Machine-learning estimates, not calculations

Task: estimate the ML-predicted r²SCAN+rVV10 result for Fm-3m NbN(100) on P42/mnm CoGa3(001).
Answer: work of separation W_sep 2.1 J m⁻²

Task: estimate the ML-predicted r²SCAN+rVV10 result for hexagonal Hf5Si3(0001) on a cubic GaP(111)A substrate (remark: this method failed a lab check: work of separation).
Answer: work of separation W_sep 3.1 J m⁻²